Machine-learning estimates, not calculations

formula	functional	remark	work of interfacial separation [J/m2]
film of Fm3̄m VN(100) on P4̄2₁c Pd₄Se(110)	surrogate r2SCAN+rVV10	-	2.26
film of Pm3̄m Ti₃AlN(100) on Ibam SiS₂(010)	surrogate r2SCAN+rVV10	this method failed a lab check: work of separation	1.9
film of Fm3̄m CoSi₂(110) on Fm3̄m Al(110)	surrogate r2SCAN+rVV10	-	2.3
film of Cmce Ga(001) on I4/mmm MoSi₂(001)	surrogate r2SCAN+rVV10	-	1.78
film of F4̄3m NiMnSb(110) on P2₁/c As₂S₃(010)	surrogate r2SCAN+rVV10	this method failed a lab check: work of separation	1.27
film of Pm3̄m ZrRh₃(100) on F4̄3m ScPtSb(100)	surrogate r2SCAN+rVV10	this method failed a lab check: work of separation	3.08
Ia-3 In2O3(110) on R-3 ZnTiO3(10-14)	surrogate r2SCAN+rVV10	-	1.6
film of Fd3̄m ZrMo₂(110) on P6₃/mmc Pt₂B(0001)	surrogate r2SCAN+rVV10	-	4.9
film of C2/c Ta₂O₅(100) on P6₃/mmc WSe₂(0001)	surrogate r2SCAN+rVV10	-	0.41
film of Fm3̄m TiC(100) on Im3̄m V(111)	surrogate r2SCAN+rVV10	-	3.79
film of I4̄2d AgGaS₂(101) on I4/mmm Sm₂O₂Te(103)	surrogate r2SCAN+rVV10	-	0.7
film of P6₃/mmc Tc(101̄0) on Ima2 Ba₂In₂O₅(100)	surrogate r2SCAN+rVV10	this method failed a lab check: work of separation	2.59
Fm-3m HfO2(111) on I4/mmm Li2CN2(101)	surrogate r2SCAN+rVV10	-	0.77